Estimates, from a fitted model

# ML-estimated characteristic Debye temperature [K]
Fe0.5Mn2Ga | 380
TaP2Ir2 | 300
LiNi6B6 | 600
Ge6LuV6 | 500
Sr7Ir3 | 160
Sn7Mo3 | 270
BaInFeHF7 | 270
ScIrAl | 300
Rb2Ti | 99
Si14H16CoO2P2Se4 | 280
CeNb2Si2C | 410
MgZrPd2Y2 (space group I-42d) | 220
YZr2B | 290
Mn2.15Ir4.4Pd0.6B2 | 310
HoOBr | 230
Nb0.75La0.25 | 190
V3Re7 | 340
CeCo4Sn | 300
CsHg | 78
Fe2.82Mn0.1Ge1.02Te2 (space group P63/mmc) | 210
YbPdSi | 240
DyCdIn (space group P-62m, no. 189) | 250
Mn3CuIr | 370
Ho7Fe2Te2 (space group Imm2, no. 44) | 200